Neural-network predictions (not simulated directly):

Pd(111)/single-layer α-In2Se3 (tetrahedral In down) by ML-r2SCAN+rVV10 -> work per unit area to rigidly separate the interface 1.2 J/m2
amorphous Zr45Ni55 by ML-r²SCAN (remark: a learned potential made the glass; the modulus is about 15% above a fully relaxed glass's) -> Young's modulus (Y) 91 GPa